Estimates, from a fitted model

# ML-estimated band gap energy [electron volts]; ML-estimated Debye temperature [kelvins]
Al6H2O13Sr3 (space group Pc) 6.2 531
HfNbN3 1.6 489
Li2Zn2Se3 3.0 286
Ge0.66Sr0.34Se 1.5 231
La3GaCuSe3.5S3.5 2.1 257
Cs2LiYI6 4.1 120
Tm2Cr0.95Fe0.05CoO6 1.5 431
CaMg2P2 2.1 470
HgAsS 1.3 153
CsAsS6 2.4 172
NaMg(SeO4)F 5.6 449
Li3NbSe4 2.7 169
LaAgSe2 1.7 215
Bi1.98Sn0.02Se3 0.40 176
BiZnHO2 1.8 240
Al2EuTe4 (space group Cccm) 1.9 179
Pr2AsAgBr2 1.2 201
CaS6 2.5 244
Rb2.94Li0.06SiF7 9.2 252
EuGeRbS4 1.7 198
Gd1.39Cr0.61Se3 0.74 244
Sr0.06Ba0.94HoMg2O6 4.6 455
Co0.9V0.1Ga2O4 3.2 547
MnSnN2 1.3 476
Na4Al2N2Si19 1.0 482
Ga3As2.69Sb0.31 1.1 332
V0.99Ga0.01O2 0.59 605
Na2In2GeO6 3.7 371
Cs2NaBiI6 1.8 113
Zn3AsN 0.8 345
Y0.2Sc0.8N 1.3 775
BaS2O7 7.9 259